compound  space group  method  remark  estimated bandgap [eV]
Cu₃Tl₁₂SrO₈  P312  ML-GW (G0W0@r²SCAN)  -  0.67
RuCoV₂As₂  P2₁2₁2₁  ML-G0W0 with spin-orbit coupling  -  0.39
ZnAg₄P₁₂  P2₁  ML-HSE06 hybrid DFT  -  1.48
IrPd₃Se₈  R-3m  ML-HSE06 hybrid DFT  -  0.00
TcNaO₄  P-1  ML-HSE06 hybrid DFT  -  4.74
HfSrS₃  Pnma  ML-G0W0 with spin-orbit coupling  -  2.48
Mo₂WSe₄  C2/m  ML-HSE06 hybrid DFT  -  0.08
Sr₂V₂O₁₃Se₃  P2₁/c  ML-HSE06 hybrid DFT  -  4.03
KInGa2Cl8  P-3m1  ML-HSE06 hybrid DFT  -  4.57
ZnHg4Se4S  R3m  ML-HSE06 hybrid DFT  -  0.16
LaGeAsO₆  P312  ML-HSE06 hybrid DFT  -  5.82
Y₂SrF₈  C2/m  ML-DD-RSH-CAM with spin-orbit coupling  -  11.26
WCrInO₆  P-3  ML-HSE06 hybrid DFT  -  3.50
MgAl6NiO11  P1  ML-HSE06 hybrid DFT  -  5.24
CdZn₃Se₂S₂  Cc  ML-HSE06 hybrid DFT  -  2.45
K2NaGaF6  Fm-3m  ML-HSE06 hybrid DFT  -  8.78
NbGe₂Te₂Se  Cmc2₁  ML-HSE06 hybrid DFT  -  0.04
Na₂PSe₂S  C2/m  ML-HSE06 hybrid DFT  -  2.97
AuRhSr₂C  P4/mmm  ML-HSE06 hybrid DFT  -  0.00
RhCoAgF₆  P312  ML-HSE06 hybrid DFT  -  3.65
Mg6Cd2OTe7  I4/mmm  ML-HSE06 hybrid DFT  -  0.60
C₃₀H₁₈N₆O₄S₁₂  P-1  ML-HSE06 hybrid DFT  -  1.15
CrBiO₃  Pnma  ML-DD-r²SCANH with spin-orbit coupling  -  2.99
Sm₂P₂O₇F₂  C2  ML-GW (G0W0@r²SCAN)  4f levels left out  9.21
GdH₂Cl  R-3m  ML-HSE06 hybrid DFT  -  2.61
C12F13ClO4  Cc  ML-HSE06 hybrid DFT  -  4.56
C2H8NCl  P21/m  ML-HSE06 hybrid DFT  -  7.19
C₁₁H₁₂F₃NO₂  P2₁  ML-HSE06+D3  -  5.17
GaTl₆U₃Ca₂Se₈S₄  C2/c  ML-HSE06 hybrid DFT  -  1.70
antifluorite Na₂O  -  ML-DD-r²SCANH  -  5.45
Er₇C₂AsI₁₂  C222  ML-HSE06 hybrid DFT  4f levels left out  1.43
CrWO3  P2/m  ML-HSE06 hybrid DFT  -  1.03